Estimated by a model fitted to DFT

crystal, functional, remark, work of separation [J m-2]
Fm-3m Pt(100) on P-3m1 Ba5Nb4O15(0001), surrogate r2SCAN+rVV10, this method failed a lab check: work of separation, 0.72
film of TaON(11-1) (P2₁/c) on SrSe(100) (Fm-3m), surrogate r2SCAN+rVV10, -, 0.62
P63/mmc NiSb(0001) on P63/mmc Zr(10-11), surrogate r2SCAN+rVV10, -, 4.1
film of YSi(010) (Cmcm) on MoO₃(100) (Pnma), surrogate r2SCAN+rVV10, this method failed a lab check: work of separation, 3.09
film of W(110) (Im-3m) on CaWO₄(101) (I4₁/a), surrogate r2SCAN+rVV10, this method failed a lab check: work of separation, 0.89
film of Sn(110) (I4₁/amd) on MoSe₂(0001) (P6₃/mmc), surrogate r2SCAN+rVV10, this method failed a lab check: work of separation, 0.4
film of CdS(100) (F-43m) on MgAl₂O₄(100) (Fd-3m), surrogate r2SCAN+rVV10, -, 2.07
film of Ni(111) on Ta-terminated Ta₂B(001), surrogate r2SCAN+rVV10, "this method has passed no lab check, and failed one on pairs that react", 5.11
film of Mg(0001) on GaN(11−20), surrogate r2SCAN+rVV10, this method failed its lab check, 1.5
film of Ag₂BaSnS₄(010) (I222) on AlAs(111)B (F-43m), surrogate r2SCAN+rVV10, -, 0.99
film of BaO(100) (Fm-3m) on Er₂O₂Se(0001) (P-3m1), surrogate r2SCAN+rVV10, -, 0.56
film of GaAs(110) (F-43m) on Rb₂TeCl₆(110) (Fm-3m), surrogate r2SCAN+rVV10, -, 0.6
film of SiSe₂(010) (Ibam) on LaYO₃(100) (Pnma), surrogate r2SCAN+rVV10, -, 0.4
film of Nb₃Sn(110) (Pm-3n) on ErMg(110) (Pm-3m), surrogate r2SCAN+rVV10, -, 3.08
film of VNi₃(001) (I4/mmm) on Sr₂TiO₄(001) (I4/mmm), surrogate r2SCAN+rVV10, this method failed a lab check: work of separation, 1.64
film of CoSn₂(101) (I4/mcm) on GaSb(110) (F-43m), surrogate r2SCAN+rVV10, this method failed a lab check: work of separation, 0.88